GdBiTi2O7 (P21), neutral O vacancy, O-rich by ML-r2SCAN+U → formation energy 4.50 eV
Sc2Zn5Fe3 (Cmc21), (021) surface by ML-r²SCAN → surface energy 1.52 J/m²
amorphous Sb40Ga7Si8Se45 by an ML model of a learned potential → density 4.99 g/cm³
Ta5Sb4 on SiGe(001) by ML-r2SCAN with HSE06 band edges (remark: this method failed a lab check) → electron barrier 0.70 eV
CdGaPS (R3m), Fe on Ga's site by ML-r2SCAN with HSE06 band edges (remark: further charges may be stable) → transition level above valence band (+1/0) 0.08 eV
orthorhombic CaGe₂O₅ by ML-HSE06 → formation energy -2.15 eV per atom
NbAgGa (P-62m) by ML-PBEsol → phonon-limited resistivity at 300 K 60 μΩ cm
Ta₂Co deposited on ZnS(110) by ML-r2SCAN with HSE06 band edges (remark: this method failed a lab check) → electron barrier 1.13 eV
amorphous Hf72La20Ta8 oxide by ML-r2SCAN with HSE06's shift (remark: a learned potential made the glass; this method failed a lab check) → predicted Tauc gap 5.27 eV
NaLiCa2Ti2H2F16 (P21/m) by ML-r²SCAN → shear modulus 23.7 GPa
YIn deposited on Si(001), with interfacial As by ML-r²SCAN → interface energy -0.16 J/m²
Pb₄Cu₂Ni₄Sc₄MgSi (I4̄) by ML-r2SCAN+rVV10 → formation energy -0.45 eV per atom
BiNa₂CsBr₆ (R3), (32̄1̄2) surface by ML-r2SCAN+rVV10 → surface energy 0.24 J/m²
BiLa₃O₆ (R3̄) by ML-r²SCAN → static dielectric constant 27.4
P2/c InNbO₄(110)/R3̄m RbTmO₂(101̄4) by ML-r2SCAN+rVV10 with HSE06 band edges (remark: 4f levels left out) → valence offset (film less substrate) -1.23 eV
GaAu₆Ag (P4/mmm), (110) surface by ML-PBEsol → work function 4.88 eV
Au(001)/AlF₃(011̄2) (rhombohedral trifluoride structure) stack by ML-r2SCAN+rVV10 (remark: this method failed a lab check) → work of separation 0.33 J/m²
Ca0.5Pb0.5Zr0.5Hf0.5O3/SrHf0.5Sn0.5O3 on NaNbO3(001) by an ML model of a dielectric-dependent hybrid with spin–orbit coupling (remark: this method failed a lab check) → hole barrier from the first layer into the second 1.78 eV
crystalline CuRh/a-ZrO₂ interface, interfacial oxygen 7 nm⁻² by ML-r²SCAN (remark: a learned potential made the glass) → unrelaxed work of separation 1.98 J/m²
1L SnS/Ga(010) interface by ML-r2SCAN+rVV10 with HSE06 band edges (remark: this method failed a lab check) → electron barrier 0.89 eV
Nb₂AlNa₇O₁₀ (P2/c), (010) surface by ML-r²SCAN → surface energy 0.76 J/m²
Fm3̄m Ag(111)/Fm3̄m Tl₂PtCl₆(111) stack by ML-r2SCAN+rVV10 (remark: this method failed a lab check) → work of separation 0.70 J/m²
In₀.₅Al₀.₂₅Ga₀.₂₅As/AlAs interface on GaAs₀.₂₅P₀.₇₅(110) by ML-HSE06 with spin–orbit coupling (remark: this method failed a lab check) → hole barrier from the first layer into the second 0.66 eV
InGa₃B₄O₁₂ (R3̄) by ML-r2SCAN+rVV10 → electron effective mass 0.51 electron masses